crystal  symmetry  functional  result
monoclinic Hf2PdSi2  C2/m  ML-r2SCAN  ε_2^inter(2 eV) 20.1
monoclinic K2MnMoO6  P2_1/c  ML-HSE06  below-gap reflectance 0.148